Crystal, Space group, Case, Functional, Phonon thermal conductivity of the isotopically pure crystal [W/m-K]
triclinic Ca3(PSi4)2·4H2O, P-1, at 300 K, ML-DFT-r2SCAN, 2.6